Machine-learning estimates, not calculations

Calculations on migration of the W_Si–V_Si pair in 3C-silicon carbide [F-43m] (+1 charge state) with surrogate r2SCAN yield a migration barrier of 5.26 eV.